Machine-learning estimates, not calculations

Within ML-estimated DFT-HSE06, a complex of the Co interstitial and a Ta atom occupying a Hf lattice site in baddeleyite-type HfO2 (remark: shallow levels aren't counted) is found to have a (2+/3+) charge transition level above the VBM of 2.47 eV.